Rough figures, taken from calculations and perturbed at random

Calculations on a nearest-neighbor pair of P on the Si site and a P_Si substitution in 4H-SiC (P63mc) with approximate HSE06 yield a binding energy for P_Si(+1) + P_Si(+1) + 2 e⁻ → P_Si–P_Si(0) of -0.41 eV.